ML estimates

With ML-r2SCAN+rVV10 with HSE06 band edges, we obtain for BaTiO3(100) (Amm2) on a SrNb2O6(010) (P21/c) substrate, fit 2 a valence band offset (film relative to the substrate) of 0.74 eV.
With ML-r2SCAN+rVV10 with HSE06 band edges, we obtain for P-6m2 InSe(0001) on Fm-3m LiF(100) a valence band offset (film relative to the substrate) of 3.92 eV.
Calculations on Cu3VS4(110) (P-43m) on a LiF(100) (Fm-3m) substrate with ML-r2SCAN+rVV10 with HSE06 band edges yield a valence band offset (film relative to the substrate) of 5.03 eV.
Calculations on LaAlO3(01-12) (R-3c) on a NaI(100) (Fm-3m) substrate with ML-r2SCAN+rVV10 with HSE06 band edges yield a valence band offset (film relative to the substrate) of -0.32 eV.
Calculations on Ba2ZnN2(001) (I4/mmm) on a RbF(100) (Fm-3m) substrate with ML-r2SCAN+rVV10 with HSE06 band edges yield a valence band offset (film relative to the substrate) of 5.93 eV.
Calculations on GdTaO4(010) (P2/c) on a PrN(100) (Fm-3m) substrate with ML-r2SCAN+rVV10 with HSE06 band edges (remark: 4f levels left out) yield a valence band offset (film relative to the substrate) of -4.00 eV.
With ML-r2SCAN+rVV10 with HSE06 band edges, we obtain for KF(100) (Fm-3m) on a Bi2O2S(110) (Pnnm) substrate a valence band offset (film relative to the substrate) of -3.53 eV.
Calculations on AlGaN2(100) (Pmc21) [wurtzite (11-20)] on a HfSe2(0001) (P-3m1) substrate with ML-r2SCAN+rVV10 with HSE06 band edges yield a valence band offset (film relative to the substrate) of -0.59 eV.